Surrogate-model predictions

compound, method, remark, work of separation [J/m²]
β-ZrMo2O8(20-1) on wurtz-stannite Cu2CdSiSe4(010), estimated r2SCAN+rVV10, -, 0.52
palmierite-type Sr3V2O8(0001) on trigonal BaMg2Bi2(0001), estimated r2SCAN+rVV10, -, 0.77
Sb(0001)–MgF2(101) interface, estimated r2SCAN+rVV10, this method failed a lab check: a work of adhesion's change between two substrates, 0.24
CuAu(101)–AlN(10−10) interface, estimated r2SCAN+rVV10, this method failed its lab check, 1.93
cubic HfRu(100) on TiSi2(001) (Fddd), estimated r2SCAN+rVV10, -, 4.77
cubic NiMnSb(110) on monoclinic Cu2GeS3(010), estimated r2SCAN+rVV10, this method failed a lab check: work of separation, 1.42
tetragonal MnPd(001) on zinc-blende ZnTe(100), estimated r2SCAN+rVV10, this method failed a lab check: work of separation, 1.71
orthorhombic TiGe2(111) on wurtz-stannite Cu2CdSiS4(010), estimated r2SCAN+rVV10, this method failed a lab check: work of separation, 0.67
P63/mmc NiSb(0001) on Cccm SrGa2Te4(010), estimated r2SCAN+rVV10, this method failed a lab check: work of separation, 0.99
rhombohedral MgAl2Se4(0001) on α-AlAsO4(0001), estimated r2SCAN+rVV10, -, 0.28
orthorhombic PtSi(011) on AlB2-type YSi2(10-10), estimated r2SCAN+rVV10, -, 1.86
Cmcm TaB(010) on P-3m1 NiTe2(0001), estimated r2SCAN+rVV10, -, 3.01
hexagonal Co(10-11) on orthorhombic MgTe2O5(010), estimated r2SCAN+rVV10, this method failed a lab check: work of separation, 1.23
cubic SrHg(110) on rhombohedral Ni3Se2(10-11), estimated r2SCAN+rVV10, -, 1.48
B2 ErMg(100) on hexagonal FeSn(0001), estimated r2SCAN+rVV10, -, 2.93
orthorhombic Na3AgO2(011) on tetragonal TeO2(101), estimated r2SCAN+rVV10, -, 1.08
L21 Co2FeAl(100) on cubic SrO(100), estimated r2SCAN+rVV10, this method failed a lab check: work of separation, 0.71
Cr(110) on SrHfO3(001) (orthorhombic perovskite structure), estimated r2SCAN+rVV10, this method failed a lab check: a work of adhesion's change between two substrates, 2.11
hexagonal NbB2(11-20) on orthorhombic Ti9Se2(100), estimated r2SCAN+rVV10, -, 5.42
fcc Au(100) on orthorhombic Sr3P4(010), estimated r2SCAN+rVV10, this method failed a lab check: work of separation, 1.42
Fm-3m Rh(111) on I-42d CdSiAs2(110), estimated r2SCAN+rVV10, this method failed a lab check: work of separation, 2.83
L10 NbIr(100) on cubic CoGa(110), estimated r2SCAN+rVV10, -, 4.59
R-3c LaCuO3(10-14) on Cmce BaSiN2(010), estimated r2SCAN+rVV10, this method failed a lab check: work of separation, 1.21
Li(110) on ZrSiO4(101) (zircon structure), estimated r2SCAN+rVV10, this method failed a lab check: a work of adhesion's change between two substrates, 1.94
P21/c NdS2(010) on I-42m Cu2CdSnS4(001), estimated r2SCAN+rVV10, -, 0.81
cubic ZrB12(100) on cubic MnS(100), estimated r2SCAN+rVV10, this method failed a lab check: work of separation, 1.72
monoclinic HfO2(11-1) on orthorhombic BiF3(010), estimated r2SCAN+rVV10, -, 1.38
orthorhombic BaAg2(011) on orthorhombic Ba2ZnAs2(010), estimated r2SCAN+rVV10, this method failed a lab check: work of separation, 0.68
fcc Rh(110) on hexagonal Sr(0001), estimated r2SCAN+rVV10, -, 3.15
NaCl-type NdTe(100) on tetragonal BaTiO3(100), estimated r2SCAN+rVV10, this method failed a lab check: work of separation, 1.38
trigonal TiS2(0001) on monoclinic ZnWO4(110), estimated r2SCAN+rVV10, -, 0.36
Ba(110) on Ti2N(101) (anti-rutile structure), estimated r2SCAN+rVV10, "this method has passed no lab check, and failed one on pairs that react", 1.52